Rough figures, taken from calculations and perturbed at random

[approximate r2SCAN] fcc Ni, vacancy-mediated vanadium diffusion on the nickel sublattice: 3D migration barrier = 1.12 eV
[approximate r2SCAN] HfO2, Si_i^+4, monoclinic: long-range migration barrier (within the (1 0 0) plane) = 2.26 eV
[approximate r2SCAN] SiO2, Ge_int, q = +2, α-quartz: rate-limiting migration barrier (along [0 0 1]) = 0.25 eV
[approximate r2SCAN] TiO2 (P42/mnm), interstitial Ag [+1], rutile: kinetic barrier to long-range diffusion (along [0 0 1]) = 0.49 eV
[approximate r2SCAN] rutile GeO2, S on O moving with a neighbouring V_O, q = 0: activation energy for migration (in all three dimensions) = 3.52 eV
[approximate HSE06] GaP (F-43m), Li interstitial [+1], zinc-blende: kinetic barrier to long-range diffusion (in all three dimensions) = 0.41 eV
[approximate r2SCAN] zinc-blende CdTe, interstitially diffusing Sn carrying total charge +2: diffusion barrier (in all three dimensions) = 0.29 eV
[approximate HSE06] Si3N4, interstitial Ag atom [0], β-phase, unpaired electrons: 1: kinetic barrier to long-range diffusion (along [0 0 1]) = 0.16 eV
[approximate DFT-r2SCAN] bixbyite O₃Y₂ (No. 206), interstitial vanadium diffusion, +2 charge state, unpaired electrons: 3: 3D migration energy barrier Em = 2.61 eV
[approximate r2SCAN] MgO (Fm-3m), interstitial Fe diffusion, rock-salt, charge +2, unpaired electrons: 4: long-range migration barrier (in all three dimensions) = 0.07 eV
[approximate r2SCAN] WSe2, interstitially diffusing S in the 0 charge state, bulk 2H: diffusion barrier (within the (0 0 1) plane) = 0.81 eV
[approximate r2SCAN] BN, Zn(i)^0, hexagonal: migration barrier (within the (0 0 1) plane) = 0.29 eV
[approximate HSE06] rhombohedral LiTaO3, Ga_i carrying total charge +3: migration barrier (within the (0 0 1) plane) = 2.58 eV
[approximate r2SCAN] MoS2 (P63/mmc), Pt migration by the interstitial mechanism, bulk 2H, charge 0 (remark: r2SCAN's barrier changed by -0.10 eV from the smaller supercell to the larger, so it may not be converged in the cell's size): diffusion barrier (within the (0 0 1) plane) = 0.98 eV
[approximate r2SCAN] Al2O3, Br_i^+1, θ-phase: migration energy (along [0 1 0]) = 0.08 eV
[approximate r2SCAN] Ge (Fd-3m), interstitial Au carrying total charge +1, diamond-cubic: diffusion barrier (in all three dimensions) = 0.27 eV